Estimated by a model fitted to DFT

At the estimated r2SCAN+rVV10 level, B2 HoMg(100) on top of hexagonal MoN(10-10) shows a work of separation of 3.48 J/m².
At the estimated r2SCAN+rVV10 level, Td-WTe₂(001) on top of hexagonal Pt₂Si₃(0001) shows a work of separation of 0.8 J/m².
According to estimated r2SCAN+rVV10, a Sr(111) coating on NiGe(011) (remark: this method has passed no lab check, and failed one on pairs that react) has a work of separation of 2.04 J/m².
According to estimated r2SCAN+rVV10, Fm-3m HoN(100) on Fd-3m Ge(111) has a work of separation of 1.27 J/m².
According to estimated r2SCAN+rVV10, rock-salt ThP(100) on top of tetragonal Hf₃Te₂(001) has a work of separation of 0.72 J/m².
According to estimated r2SCAN+rVV10, fcc Th(110) on top of rhombohedral ZnSnF₆(11-20) (remark: this method failed a lab check: work of separation) has a work of separation of 3.64 J/m².
At the estimated r2SCAN+rVV10 level, orthorhombic Mo₂C(101) on top of bcc V(100) shows a work of separation of 5.94 J/m².
At the estimated r2SCAN+rVV10 level, cubic LaRh₂(110) on top of cubic V₃Si(110) shows a work of separation of 4.78 J/m².
At the estimated r2SCAN+rVV10 level, D03 Fe₃Al(100) on top of hexagonal Ti(0001) shows a work of separation of 4.49 J/m².
At the estimated r2SCAN+rVV10 level, orthorhombic TiSi(001) on top of hexagonal Pd₂Si(0001) shows a work of separation of 3.06 J/m².
According to estimated r2SCAN+rVV10, fluorite-type NiSi₂(110) on top of MAX-phase Ti₂AlN(0001) has a work of separation of 4.47 J/m².
According to estimated r2SCAN+rVV10, Pm-3m YZn(110) on P21/c La2SiO5(100) (remark: this method failed a lab check: work of separation) has a work of separation of 1.39 J/m².
According to estimated r2SCAN+rVV10, hexagonal Co(10-11) on top of pyrite-type PdSb₂(100) has a work of separation of 2.25 J/m².
At the estimated r2SCAN+rVV10 level, trigonal Ni₂In₃(0001) on top of rhombohedral NiTiO₃(0001) (remark: this method failed a lab check: work of separation) shows a work of separation of 1.26 J/m².
At the estimated r2SCAN+rVV10 level, trigonal Ag₂F(10-10) on top of orthorhombic HfSi₂(010) shows a work of separation of 2.77 J/m².
At the estimated r2SCAN+rVV10 level, cubic ZrMo₂(100) on top of cubic KBr(100) (remark: this method failed a lab check: work of separation) shows a work of separation of 0.68 J/m².
According to estimated r2SCAN+rVV10, hexagonal La(0001) on top of β′-TaRu(101) has a work of separation of 2.97 J/m².
At the estimated r2SCAN+rVV10 level, Aem2 Bi2TeO5(100) on Fm-3m AgCl(100) shows a work of separation of 0.54 J/m².
At the estimated r2SCAN+rVV10 level, trigonal Ni₂In₃(10-10) on top of c-BN(111)B (remark: this method failed a lab check: work of separation) shows a work of separation of 3.07 J/m².
At the estimated r2SCAN+rVV10 level, P63/mmc Be(0001) on R-3m RbErO2(0001) (remark: this method failed a lab check: work of separation) shows a work of separation of 0.42 J/m².
According to estimated r2SCAN+rVV10, monoclinic Ir₄Si₅(001) on top of cubic CeO₂(110) (remark: this method failed a lab check: work of separation) has a work of separation of 2.2 J/m².
At the estimated r2SCAN+rVV10 level, tetragonal CuAu(110) on top of rhombohedral KSmS₂(0001) (remark: this method failed a lab check: work of separation) shows a work of separation of 0.35 J/m².
At the estimated r2SCAN+rVV10 level, a Pt(001) coating on Ta₂C(01−12) (remark: this method has passed no lab check, and failed one on pairs that react) shows a work of separation of 5.31 J/m².
At the estimated r2SCAN+rVV10 level, cubic SrS(100) on top of orthorhombic Sr₃P₄(100) shows a work of separation of 0.46 J/m².